Q: What does ML-r²SCAN give for Ho2Cu7Al3 in P2/m?
A: The room-temperature resistivity is 15.8 micro-ohm cm.

Q: What does an ML model of a learned potential give for non-crystalline Al0.44Ti0.32Si0.24O1.78?
A: The mass density is 3.08 g/cm3.

Q: What does ML-r2SCAN+rVV10 with HSE06 band edges give for SrCaGe(001) grown on MgS(100)?
A: The VBO (SrCaGe − MgS) is 2.91 eV.

Task: estimate the ML-r²SCAN result for the (112) facet of ZnTiO3 (zinc metatitanate) in Cmme.
Answer: ionisation energy 7.06 eV

Task: estimate the ML-r²SCAN result for the ScAu4Zn6(0001) surface in P-6m2.
Answer: surface energy per unit area 0.96 J/m^2

Q: What does ML-r²SCAN give for Ga2Sn11O17 in I4_1?
A: The κL (avg., isotopically pure, 300 K, r2SCAN-BTE) is 2.32 W/m-K.

Task: estimate the ML-r²SCAN result for LaTi5O12 in P1 (remark: without LO-TO splitting).
Answer: top zone-centre optical mode 842 cm-1

Q: What does ML-r2SCAN+rVV10 give for non-crystalline In0.08As0.84Sb0.04S0.04 (remark: a learned potential made the glass)?
A: The ΔE_form is 0.03 eV atom⁻¹.